ML-r2SCAN+rVV10 gives the Mo5Si3 (100)/Te2SO7 (010) interface (remark: this method failed a lab check) an interface separation energy of 1.0 J/m2.

ML-r2SCAN+rVV10 predicts that the ZrSi2 (010)/LaYO3 (100) interface (remark: this method failed a lab check) has an interface separation energy of 1.8 J/m2.

ML-r2SCAN+rVV10 predicts that the triclinic HfZrO4 (001) [baddeleyite (001)]/CsS (010) interface (remark: this method failed a lab check) has an interface separation energy of 0.8 J/m2.

ML-r2SCAN+rVV10 gives Fm-3m Au(111) on I-4 Ni3P(110) (remark: this method failed a lab check) an interface separation energy of 2.3 J/m2.

ML-r2SCAN+rVV10 predicts that Pnma Ni2Si(100) on Pm-3m MgPd(110) (remark: this method failed a lab check) has an interface separation energy of 3.0 J/m2.

ML-r2SCAN+rVV10 gives the PtGe2 (110)/Ge2Sb2Te5 (0001) interface (remark: this method failed a lab check) an interface separation energy of 0.6 J/m2.

ML-r2SCAN+rVV10 predicts that the LiH (100)/RbYS2 (10-14) interface (remark: this method failed a lab check) has an interface separation energy of 0.5 J/m2.

ML-r2SCAN+rVV10 gives the TaAs (103)/HgCdTe2 (100) [zincblende (110)] interface (remark: this method failed a lab check) an interface separation energy of 0.6 J/m2.

ML-r2SCAN+rVV10 predicts that P63/mmc PdTe(10-11) on I4/mmm TiAl3(001) (remark: this method failed a lab check) has an interface separation energy of 2.8 J/m2.

ML-r2SCAN+rVV10 predicts that the PtSn (10-10)/RbF (100) interface (remark: this method failed a lab check) has an interface separation energy of 0.3 J/m2.

ML-r2SCAN+rVV10 gives P-31m Ta2N(10-10) on P4/nmm LaCuOSe(100) (remark: this method failed a lab check) an interface separation energy of 2.1 J/m2.

ML-r2SCAN+rVV10 predicts that the NbC (100)/BaMgF4 (010) interface (remark: this method failed a lab check) has an interface separation energy of 0.6 J/m2.

ML-r2SCAN+rVV10 predicts that the SrF2 (110)/YSe (100) interface (remark: this method failed a lab check) has an interface separation energy of 0.8 J/m2.

ML-r2SCAN+rVV10 gives I-4 Zr3Te(100) on Fm-3m GeTe(100) (remark: this method failed a lab check) an interface separation energy of 2.4 J/m2.

ML-r2SCAN+rVV10 predicts that the Pd (110)/AlGaN2 (010) [wurtzite (10-10)] interface (remark: this method failed a lab check) has an interface separation energy of 2.5 J/m2.

ML-r2SCAN+rVV10 predicts that the NbAs (001)/ScAlN2 (100) [wurtzite (11-20)] interface, coincidence cell 4 (remark: this method failed a lab check) has an interface separation energy of 2.8 J/m2.

ML-r2SCAN+rVV10 gives the CaGeN2 (100)/InN (10-10) interface (remark: this method failed a lab check) an interface separation energy of 2.3 J/m2.

ML-r2SCAN+rVV10 gives the FeF2 (001)/TiS2 (0001) interface (remark: this method failed a lab check) an interface separation energy of 0.8 J/m2.

ML-r2SCAN+rVV10 gives the Ba2SnO4 (001)/Ga7Te10 (01-12) interface (remark: this method failed a lab check) an interface separation energy of 0.6 J/m2.

ML-r2SCAN+rVV10 predicts that Fm-3m PbTe(100) on Pnnm OsSb2(101) (remark: this method failed a lab check) has an interface separation energy of 1.1 J/m2.

ML-r2SCAN+rVV10 predicts that the SrTiO3 (100)/ZrTe5 (010) interface (remark: this method failed a lab check) has an interface separation energy of 0.3 J/m2.

ML-r2SCAN+rVV10 gives the Li (110)/TaN (11-20) [P-62m] interface, coincidence cell 4 (remark: this method failed a lab check) an interface separation energy of 2.7 J/m2.

ML-r2SCAN+rVV10 gives P-3m1 MgI2(0001) on Cmcm CaSO4(100) (remark: this method failed a lab check) an interface separation energy of 0.2 J/m2.

ML-r2SCAN+rVV10 predicts that the InVO4 (010)/HgCdTe2 (001) [zincblende (100)] interface (remark: this method failed a lab check) has an interface separation energy of 0.4 J/m2.

ML-r2SCAN+rVV10 predicts that Fm-3m CoSi2(110) on Cmc21 Al4CO4(110) (remark: this method failed a lab check) has an interface separation energy of 1.1 J/m2.

ML-r2SCAN+rVV10 predicts that the Mo2C (101)/NbAs2 (20-1) interface, coincidence cell 2 (remark: this method failed a lab check) has an interface separation energy of 3.2 J/m2.

ML-r2SCAN+rVV10 predicts that P63/mmc Zr(10-10) on P-3m1 SnS2(0001) (remark: this method failed a lab check) has an interface separation energy of 4.5 J/m2.

ML-r2SCAN+rVV10 predicts that the SiGe (110)/YTaO4 (001) interface (remark: this method failed a lab check) has an interface separation energy of 1.1 J/m2.

ML-r2SCAN+rVV10 gives Pa-3 RuTe2(110) on Pm-3m CuAu3(100) (remark: this method failed a lab check) an interface separation energy of 1.9 J/m2.

ML-r2SCAN+rVV10 predicts that the BaAl2O4 (0001)/FeSi (100) interface (remark: this method failed a lab check) has an interface separation energy of 1.9 J/m2.

ML-r2SCAN+rVV10 gives P42/mnm GeO2(100) on F-43m BeSe(110) (remark: this method failed a lab check) an interface separation energy of 0.6 J/m2.

ML-r2SCAN+rVV10 predicts that the CuMnAs (001)/orthorhombic CsPbBr3 (010) interface (remark: this method failed a lab check) has an interface separation energy of 1.0 J/m2.